All values below are estimates from a machine-learned model of what the named method would give, not calculations or measurements. Some random noise has been added.

As for a vacancy with four C on neighbouring lattice sites in Ge (germanium) after capturing interstitial Au (remark: all defects neutral), the incremental interstitial binding energy with ML-estimated HSE06 comes out at 3.92 eV.
When the dopant-decorated vacancy Zn3V in diamond-cubic Ge (Fd-3m) with the Ru interstitial attached is treated with ML-estimated HSE06, the incremental binding energy (separate cluster and interstitial minus the combined complex, all neutral) is 2.5 eV.
Density functional theory with ML-estimated HSE06 puts the pairing energy (neutral pair from neutral constituents, positive if bound) for O on Si's site next to interstitial Cu in zinc-blende SiGe (F-43m, an ordered alloy) at 2.18 eV.
With ML-estimated HSE06, the association energy for neutral pair from neutral constituents (isolated defects minus complex) for a Cl–B defect pair (Cl(i)–B(i)) in α-germanium is 0.94 eV.
Within the ML-estimated HSE06 approximation, the interstitial binding energy (relative to the existing neutral cluster and a distant neutral interstitial, positive if bound) for an interstitial Ag atom held at a vacancy with two In on neighbouring lattice sites in Ge takes the value 2.8 eV.
The predicted pair binding energy (neutral defects, > 0 is attractive) for Nb on Ge's site next to Zn on Ge's site in diamond-cubic Ge (Fd-3m), using ML-estimated HSE06, is 0.71 eV.
Question: For interstitial Mn trapped by a complex of one vacancy and one B on adjoining lattice sites in silicon (remark: all defects neutral), what is the interstitial-to-cluster binding energy in ML-estimated HSE06? Answer: 4.16 eV.
The table lists the ML-estimated HSE06 E_bind (neutral defects, positive = bound) for a nearest-neighbor Co_Ge–Hᵢ pair in zincblende SiGe (ordered alloy) as 2.5 eV.
For the binding energy Eb for neutral pair from neutral constituents (positive means attraction) for Pt on Si's site next to interstitial W in zinc-blende SiGe (F-43m, an ordered alloy), the ML-estimated HSE06 value is 1.4 eV.
According to ML-estimated HSE06, the interstitial binding energy (relative to the existing neutral cluster and a distant neutral interstitial, positive if bound) for the complex formed when the Cr_i defect joins a monovacancy with two Sn substituted in its first shell in diamond cubic Si (Fd-3m) equals about 2.5 eV.
ML-estimated HSE06 puts the binding energy (positive if they attract) (between neutral defects) for Ru on Si's site next to interstitial Ni in zinc-blende SiGe (F-43m, an ordered alloy) at about 1.59 eV.
According to ML-estimated HSE06, the binding energy (positive if they attract) (between neutral defects) for the complex formed by a substitutional scandium impurity and the boron interstitial in diamond cubic Si (Fd$\bar{3}$m) equals 4.48 eV.
At the ML-estimated HSE06 level, the binding energy of the complex for neutral defects (energy released on pairing) for the Sc–Te complex (Sc$_{Si}$–Te$_{Si}$) in diamond cubic Si is 2.4 eV.
Applied to a single vanadium interstitial added to a complex of one vacancy and two Ga on adjoining lattice sites in Si, ML-estimated HSE06 gives the sequential binding energy (energy with which the preformed neutral cluster holds one further neutral interstitial) as 2.33 eV.
When the Ru–Cr complex (Ruᵢ–Cr_Si) in zinc-blende SiGe (F4̄3m, cubic, ordered arrangement of the alloy atoms) is treated with ML-estimated HSE06, the pairing energy (isolated defects minus complex) for neutral pair from neutral constituents is 2.2 eV.
Applied to H on Ge's site next to Re on Si's site in zinc-blende SiGe (F-43m, an ordered alloy), ML-estimated HSE06 gives the association energy for neutral pair from neutral constituents (energy released on pairing) as 2.4 eV.
